# Predictions of a model fitted to DFT for possibly hypothetical materials (not simulated directly)

We ran ML-r2SCAN+rVV10 on 1L MoTe2 on a Pd(110) electrode and found that its energy per unit area to separate the interface into unrelaxed slabs is 1.7 J/m^2.

When 1L PdS2 on a CoSi2(110) electrode is calculated with ML-r2SCAN+rVV10, the energy per unit area to separate the interface into unrelaxed slabs is 1.7 J/m^2.

We ran ML-r2SCAN+rVV10 on 1L SnS on an Ir(110) electrode and found that its energy per unit area to separate the interface into unrelaxed slabs is 3.6 J/m^2.

We ran ML-r2SCAN+rVV10 on 1L PbI2 on a TaN(100) electrode and found that its energy per unit area to separate the interface into unrelaxed slabs is 1.7 J/m^2.

We ran ML-r2SCAN+rVV10 on 1L α-In2Se3 (octahedral In down) on a Ti(10-11) electrode and found that its energy per unit area to separate the interface into unrelaxed slabs is 6.5 J/m^2.

We ran ML-r2SCAN+rVV10 on 1L arsenene on a Ta(110) electrode and found that its energy per unit area to separate the interface into unrelaxed slabs is 3.2 J/m^2.

We ran ML-r2SCAN+rVV10 on 1L GaS on a Rh(100) electrode and found that its energy per unit area to separate the interface into unrelaxed slabs is 1.5 J/m^2.

When monolayer PbI2 on ZrSiTe is calculated with ML-r2SCAN+rVV10, the energy per unit area to separate the interface into unrelaxed slabs is 0.2 J/m^2.